A fitted model's guesses for real and hypothetical materials:

RbKF4·2H2O (C2/c, #15) / ML-HSE / estimated band gap: 8.05 eV